These calculated values have been blurred a little, so none is exact.

Approximate r2SCAN+rVV10 with HSE06 band edges puts the Ev(bottom layer) - Ev(top layer) for ZrNCl on PbI2 (remark: this method failed a lab check: barrier for holes) at 0.9 eV.
For a bilayer with arsenene on top of SnSe2 (remark: this method failed a lab check: barrier for holes), the Ev(bottom layer) - Ev(top layer) expected from approximate r2SCAN+rVV10 with HSE06 band edges is about -0.75 eV.
For BN on WSi2N4 (remark: this method failed a lab check: barrier for holes), we find the approximate r2SCAN+rVV10 with HSE06 band edges Ev(bottom layer) - Ev(top layer) to be about 1.03 eV.
The approximate r2SCAN+rVV10 with HSE06 band edges result for the Ev(bottom layer) - Ev(top layer) of a bilayer with WSe2 on top of HfNCl (remark: this method failed a lab check: barrier for holes) is about -2.19 eV.
Turning to a bilayer with WTe2 on top of MoTe2 (remark: this method failed a lab check: barrier for holes), the approximate r2SCAN+rVV10 with HSE06 band edges Ev(bottom layer) - Ev(top layer) amounts to -0.2 eV.
The approximate r2SCAN+rVV10 with HSE06 band edges functional places the Ev(bottom layer) - Ev(top layer) for CH on MoTeS (remark: unreliable, as it has next to no gap; this method failed a lab check: barrier for holes) at -1.2 eV.
If you need the Ev(bottom layer) - Ev(top layer) for a bilayer with ZrNI on top of BiTeI (remark: this method failed a lab check: barrier for holes), approximate r2SCAN+rVV10 with HSE06 band edges gives about -0.68 eV.
The Ev(bottom layer) - Ev(top layer) obtained with approximate r2SCAN+rVV10 with HSE06 band edges for a bilayer with ZrNCl on top of MoS2 (remark: this method failed a lab check: barrier for holes) is about 0.9 eV.
The approximate r2SCAN+rVV10 with HSE06 band edges functional places the Ev(bottom layer) - Ev(top layer) for BiOI on SnSe2 (remark: this method failed a lab check: barrier for holes) at about 0.15 eV.
